{"formula": "CaNbO3F·2H2O", "sg": "P-1, no. 2", "xc": "ML-r2SCAN+rVV10", "formation energy per atom [eV per atom]": -2.22}
{"formula": "LaSc2Bi2Te", "sg": "P3m1", "xc": "ML-r²SCAN", "ρ(300 K) [uOhm cm]": 33.3}
{"formula": "amorphous Pt62Ti23La15 oxide", "xc": "ML-r2SCAN+rVV10", "remark": "a learned potential made the glass", "ρ [g cm⁻³]": 7.01}
{"formula": "CaPtAuSb2", "sg": "P2_1/m, no. 11", "xc": "ML-r2SCAN, quasi-harmonic to first order", "α_V/3 at 300 K (r2SCAN) [ppm/K]": 14.8}
{"formula": "AlSb", "sg": "F-43m", "case": "Se on Sb's site, in the growth that favours it most", "xc": "ML-r2SCAN with HSE06 band edges", "remark": "further charges may be stable", "formation energy (E_F = E_g/2) [eV]": 0.94}
{"formula": "BaHCl(101) grown on AlAs(100)", "xc": "ML-r2SCAN+rVV10", "remark": "this method failed a lab check", "interface separation energy [J/m2]": 1.00}
{"formula": "Cd5GeBr12", "sg": "C2/m, no. 12", "xc": "ML-r2SCAN+rVV10", "effective mass of electrons [m0]": 0.44}
{"formula": "ScGaAl", "sg": "Pbcm, no. 57", "xc": "ML-r²SCAN", "plasma frequency [eV]": 3.76}
{"formula": "LuNbO4(010) covered by MgPd(110)", "xc": "ML-r2SCAN+rVV10 with HSE06 band edges", "remark": "this method failed a lab check", "barrier height Φ_Bn [eV]": 0.49}
{"formula": "glassy Ga0.44Te0.37Zr0.19", "xc": "ML-r²SCAN", "remark": "a learned potential made the glass", "static dielectric constant": 20.0}
{"formula": "monolayer PtS2 on Ru(11-20)", "xc": "ML-r2SCAN+rVV10", "unrelaxed work of separation W_sep [J/m2]": 4.72}
{"formula": "CuGaO2(01-12) covered by AlB2-type YSi2(10-10)", "xc": "ML-r2SCAN+rVV10 with HSE06 band edges", "remark": "this method failed a lab check", "barrier height Φ_Bn [eV]": 0.84}
{"formula": "Mn2Au(103) grown on cubic La(111)", "xc": "ML-r2SCAN+rVV10", "remark": "this method failed a lab check", "interface separation energy [J/m2]": 2.54}
{"formula": "Ti3WN4", "sg": "Pm-3m, no. 221", "xc": "ML-r²SCAN", "α_V/3 at 300 K [ppm/K]": 8.3}
{"formula": "glassy Sn0.4Zn0.4In0.13Si0.07O1.53", "xc": "ML-r2SCAN+rVV10", "remark": "a learned potential made the glass", "elastic modulus [GPa]": 110}
{"formula": "NbB2 on an AlGaN2(10-10) substrate", "xc": "ML-r2SCAN with HSE06 band edges", "remark": "this method failed a lab check", "barrier height Φ_Bn [eV]": 1.64}
{"formula": "NaLiMg2As2", "sg": "I-42d, no. 122", "xc": "ML-r2SCAN, quasi-harmonic to first order", "α_V/3 at 300 K (r2SCAN) [ppm/K]": 18.8}
{"formula": "Ni3Sb on a ZnO(0001) substrate", "xc": "ML-r2SCAN with HSE06 band edges", "remark": "this method failed a lab check", "barrier height Φ_Bn [eV]": -0.19}
{"formula": "Be4Al5PdRh3", "sg": "P-6, no. 174", "xc": "ML-r²SCAN", "plasma frequency [eV]": 4.54}
{"formula": "Ag(111) grown on PbSe(100)", "xc": "ML-r2SCAN+rVV10", "remark": "this method failed a lab check", "interface separation energy [J/m2]": 0.92}
{"formula": "Sn(BGa4N4)2·2H2O", "sg": "C2, no. 5", "xc": "ML-HSE06", "estimated electronic band gap [eV]": 2.76}
{"formula": "Zr3TaGa2", "sg": "Fmm2", "xc": "ML-r²SCAN", "plasma frequency [eV]": 3.39}
{"formula": "CuAu(101) on top of BaO-terminated BaZrO3(001) (cubic perovskite structure)", "xc": "ML-r2SCAN+rVV10 with HSE06 band edges", "barrier height Φ_Bn [eV]": 2.30}
{"formula": "1L BiOI supported on HfN(100)", "xc": "ML-r2SCAN+rVV10 with HSE06 band edges", "remark": "this method failed a lab check", "barrier height Φ_Bn [eV]": -0.86}
{"formula": "La5YCo3Al6HfO23N", "sg": "C2, no. 5", "xc": "ML-HSE06", "estimated electronic band gap [eV]": 3.41}
{"formula": "PtSn2 on ZnSe(001)", "xc": "ML-r²SCAN", "interfacial energy [J/m2]": 0.79}
{"formula": "1L PtS2 supported on TaC(100)", "xc": "ML-r2SCAN+rVV10", "unrelaxed work of separation W_sep [J/m2]": 1.27}
{"formula": "ZnP2", "sg": "P21/c", "case": "at 300 K", "xc": "ML-r²SCAN", "κ_lat without phonon-isotope scattering [W/(m·K)]": 19.4}
{"formula": "VCuAg2B6O13", "sg": "Pmmm, no. 47", "xc": "ML-HSE06", "estimated electronic band gap [eV]": 2.46}
{"formula": "Pd5In3 on a c-BN(001) substrate", "xc": "ML-r2SCAN with HSE06 band edges", "remark": "this method failed a lab check", "barrier height Φ_Bn [eV]": 3.38}
{"formula": "GaO(NO3)", "sg": "Pnma, no. 62", "case": "(101)-oriented surface", "xc": "ML-r²SCAN", "ionization potential (IP) [eV]": 8.01}
{"formula": "ThMo4Ge2(110) surface", "sg": "Pnnm, no. 58", "xc": "an ML model of the study of adsorption in HSE06+D4 (starting from r2SCAN's structures)", "energy of adsorption of fluorine from D4-corrected HSE06 [eV]": -2.39}